Read every value below as a machine-learned estimate of what the stated method would give, not as a calculation or measurement. Some random noise has been added.

For substitutional Zn at the buried interface of YB2-covered Si(001) (remark: an idealized interface), ML-estimated r2SCAN gives the solute segregation energy (energy with the dopant at its preferred interface site less that with it in the semiconductor) as -1.7 eV.
With exchange and correlation described by ML-estimated r2SCAN+rVV10, the work of separation for a layer of Os(0001) on a substrate of ZrO2-ended cubic perovskite-type BaZrO3(001) with 13.3 atoms of N per square nanometre sandwiched between them (remark: this method failed a lab check: a work of adhesion's change between two substrates) is 0.5 J/m².
According to ML-estimated r2SCAN, the relaxed interfacial work of separation for the Ag(111)/molybdenum disilicide-type MoSi2(001) interface with N at 1/2 monolayer coverage (remark: not checked against measurements) equals 1.0 J/m2.
The binding energy for a single N interstitial adjacent to Ti substituting for Zr in ZrSiO4 (remark: all defects neutral), according to ML-estimated HSE06, is 1.0 eV.
Estimated interface segregation energy (referenced to the dopant inside the semiconductor, negative if the best interface site attracts it) for Sn occupying one Ge site at the buried interface of Hf5Ge3-covered Ge(111) (remark: an idealized interface) (ML-estimated r2SCAN): about 0.01 eV.
Going by ML-estimated HSE06, the association energy (energy released on pairing, with all species neutral) for Ga2O3 with Si on the Ga sublattice sitting right next to P at a site normally held by O should be 1.1 eV.
The ML-estimated r2SCAN result for the relaxed work of separation of Ta(110) bonded to BaO-ended cubic perovskite-type BaTiO3(001) with S at a dose of 8.4e14 cm^-2 in between (remark: not checked against measurements) is 0.5 J/m2.
Density functional theory with ML-estimated r2SCAN+rVV10 puts the relaxed work of separation (cost per unit area of detaching the film, with the impurity on the more favourable face) for a film of Pt(111) on α-cristobalite-type SiO2(001) with P at a coverage of 0.60 ML at the interface (remark: this method failed a lab check: a work of adhesion's change between two substrates) at 1.8 J/m2.
In the ML-estimated r2SCAN+rVV10 description of the Pd(111)/BaO-ended cubic perovskite-type BaSnO3(001) stack with a sheet density of 6.9e14 F atoms per cm² between the layers (remark: this method failed a lab check: a work of adhesion's change between two substrates), the relaxed separation energy per unit area is about 1.13 J/m2.
Going by ML-estimated r2SCAN+rVV10, the work of separation (relaxed separated slabs minus the joined interface, per unit area, with the impurity on its preferred side) for the Na(110)/TiO2-ended SrTiO3(001) (cubic perovskite structure) interface after the addition of B at 1.78 monolayer coverage (remark: this method failed a lab check: a work of adhesion's change between two substrates) should be 1.1 J/m2.
For an extra Fe atom between lattice sites where Pt2Sn3 meets Si(111) (remark: an idealized interface), the ML-estimated r2SCAN interfacial segregation energy (energy at the preferred interface site, taking the semiconductor interior as zero) is about -1.4 eV.
Applied to a pair of adjacent defects in LaAlO3 (R-3c) comprising the N-on-O substitution and an interstitial Zn atom, ML-estimated HSE06 gives the pair binding energy (energy of the isolated neutral defects minus that of the neutral pair) as 4.55 eV.
